# Surrogate-model predictions (not simulated directly)

We ran ML-DFT-r2SCAN on a-SiO2/(Sr,Zr)Ox/a-HfO2 (Sr:Zr = 75:25 in the interlayer) (remark: a learned potential made the glass; this method failed a lab check; the HfO2 is largely crystalline) and found that its change in threshold voltage is -0.95 V.
When Y5Te8 (C2/m) is calculated with ML-DFT-r2SCAN, the room-temperature resistivity is 84 μΩ·cm.
When the Mg0.375Cd0.625S/ZnTe0.5625Se0.4375 heterojunction, pseudomorphic on AlP0.6875Sb0.3125(001) is calculated with ML-HSE06 + SOC (remark: this method failed a lab check), the band offset VBM(Cd0.625Mg0.375S) − VBM(ZnSe0.4375Te0.5625) is -1.6 eV.
We ran ML-r2SCAN+rVV10 on C4H4FN3O (P21/c, monoclinic) and found that its electron effective mass m* is 5 m0.
We ran ML-DFT-r2SCAN on amorphous Sb87Sr13 oxide (remark: a learned potential made the glass) and found that its E_form is -1.9 eV per atom.
When cubic MnSe(100) with a cubic SrO(100) overlayer is calculated with ML-r2SCAN+rVV10 with HSE06 band edges, the band offset VBM(SrO) − VBM(MnSe) is -2.8 eV.
When barium beryllium zinc selenide (Ba3BeZn2Se6) (P-3, trigonal) (absolute temperature 300 K) is calculated with ML-r2SCAN+rVV10, the isotopically pure lattice thermal conductivity is 1.0 W m-1 K-1.
When AlCl3·6H2O (R-3c) is calculated with ML-DFT-HSE06, the predicted band gap Eg is 6.8 eV.
We ran ML-DFT-r2SCAN on the (310) face of vanadium chromium carbide (V3Cr3C) (Fd-3m, cubic) and found that its surface energy γ is 3.3 J/m².
When Ra3FeSe3S (Pm-3m, cubic) is calculated with ML-DFT-r2SCAN, the shear modulus G is 22 GPa.
We ran ML-r2SCAN+rVV10 on two-layer ZrTe2Se (remark: this method failed a lab check) and found that its separation work is 0.35 J/m².
We ran ML-DFT-r2SCAN on amorphous Si65Co24Ca11 oxynitride with 32% N (remark: a learned potential made the glass) and found that its static dielectric constant is 8.
We ran ML-DFT-r2SCAN on lanthanum gold aluminum oxide (LaAuAl2O6) (Imm2, orthorhombic) (remark: without LO-TO splitting) and found that its highest-frequency Γ mode without LO–TO splitting is 773 cm^-1.
When the SrHfO3/PbZrO3 heterojunction, pseudomorphic on KTa0.5Nb0.5O3(001) is calculated with an ML model of a dielectric-dependent hybrid + SOC (remark: this method failed a lab check), the band offset VBM(SrHfO3) − VBM(PbZrO3) is -1.2 eV.
When the (112) face of intermetallic Mg4Ag5Al (P4/mmm, tetragonal) is calculated with ML-DFT (LDA), the surface energy γ is 1.1 J/m².
When β-In0.25Ga1.75O3/β-Al1.5Ga0.5O3 on β-Al1.25In0.25Ga0.5O3(001) is calculated with an ML model of a dielectric-dependent hybrid + SOC (remark: this method failed a lab check), the band offset CBM(β-Al1.5Ga0.5O3) − CBM(β-In0.25Ga1.75O3) is 1.5 eV.